These calculated values have been blurred a little, so none is exact

monoclinic HfO2, W incorporated on the Hf sublattice complexed with Ba incorporated on the Hf sublattice by approximate HSE06 (remark: some electrons of Ba_Hf–W_Hf(-3) may be the host's own) => pairing energy (Ba_Hf^-2 + W_Hf^-1 -> (Ba_Hf-W_Hf)^-3, positive means attraction) -0.05 eV